Estimates, from a fitted model

# ML-estimated atomic volume [Å³]; ML-estimated Debye temperature θ_D [K]; ML-estimated bulk modulus [GPa]
AgSnBi intermetallic (Pnma, orthorhombic) = 26 134 53
Li2Fe(TeO4)2 = 10.8 512 120
GeBH3ClN = 13.7 263 14
erbium zinc bismuth oxide Er2ZnBi2O7 = 14.5 315 100
LiH3C3N3IO3 = 13.5 248 14
sodium silver telluride NaAgTe = 26 172 32
DyGa3Cl12 = 29 156 12
magnesium oxide MgO2 = 9.5 816 150